Surrogate-model predictions for known or invented materials

crystalline NbPt in contact with amorphous HfSiO4, interfacial oxygen 2 nm⁻² by ML-r2SCAN (remark: a learned potential made the glass) => rigid work of separation 2.16 J/m^2
Mn3Ir on amorphous ZrO2 with 4.5 O/nm² between them by ML-r2SCAN (remark: a learned potential made the glass) => rigid work of separation 2.97 J/m^2
W3Os in contact with amorphous SiO2 by ML-r2SCAN (remark: a learned potential made the glass) => rigid work of separation 1.72 J/m^2
crystalline HfTi in contact with amorphous HfSiO4 by ML-r2SCAN (remark: a learned potential made the glass) => rigid work of separation 3.40 J/m^2
Ta3Nb in contact with amorphous Al2O3 by ML-r2SCAN (remark: a learned potential made the glass) => rigid work of separation 3.08 J/m^2
Mn in contact with amorphous Al2O3 by ML-r2SCAN (remark: a learned potential made the glass) => rigid work of separation 2.24 J/m^2
largely disordered NiZr in contact with amorphous SiO2 by ML-r2SCAN (remark: a learned potential made the glass) => rigid work of separation 2.96 J/m^2
IrNi in contact with amorphous ZrO2, interfacial oxygen 7 nm⁻² by ML-r2SCAN (remark: a learned potential made the glass) => rigid work of separation 2.26 J/m^2
Mo3Mn in contact with amorphous SiO2 by ML-r2SCAN (remark: a learned potential made the glass) => rigid work of separation 1.78 J/m^2
Pb3Fe in contact with amorphous ZrO2 by ML-r2SCAN (remark: a learned potential made the glass) => rigid work of separation 0.23 J/m^2
largely disordered Y3Ni on amorphous ZrO2 by ML-r2SCAN (remark: a learned potential made the glass) => rigid work of separation 4.82 J/m^2
AuTi in contact with amorphous Al2O3 by ML-r2SCAN (remark: a learned potential made the glass) => rigid work of separation 1.98 J/m^2
crystalline Ta3V in contact with amorphous ZrO2 by ML-r2SCAN (remark: a learned potential made the glass) => rigid work of separation 3.79 J/m^2
crystalline RuW in contact with amorphous ZrO2, interfacial oxygen 4.5 nm⁻² by ML-r2SCAN (remark: a learned potential made the glass) => rigid work of separation 3.00 J/m^2
crystalline Zr3WN4 in contact with amorphous Al2O3 by ML-r2SCAN (remark: a learned potential made the glass) => rigid work of separation 1.18 J/m^2
AuRe in contact with amorphous Al2O3 by ML-r2SCAN (remark: a learned potential made the glass) => rigid work of separation 0.54 J/m^2